Neural-network predictions for known or invented materials (not first-principles results).

Q: What does ML-r²SCAN+rVV10 with HSE06 band edges give for a Zn(0001) coating on wurtzite-structured BeO(10−10)?
A: The barrier height Φ_Bn is 4.86 eV.

Q: What does ML-r²SCAN+rVV10 with HSE06 band edges give for a Cr(110) coating on rock salt-structured SrO(001)?
A: The barrier height Φ_Bn is 1.60 eV.